- C9H11FCuBr6 (space group P-1): ML-r2SCAN+rVV10 mean sound speed 1.53 km/s
- Fr3Fe2Br9 (space group P-3m1): ML-r2SCAN+U+rVV10 hydrostatic bulk modulus 20 GPa
- Cu2CaSiSeS3 (space group Cm): ML-r2SCAN meta-GGA electron polaron mass 0.50 m_e
- SrMg5O6 (space group C2/m), Sr on Mg's site, in the growth that favours it most: ML-r2SCAN with HSE06 band edges (remark: further charges may be stable) formation energy with Fermi level at valence band top (charge 0) 0.87 eV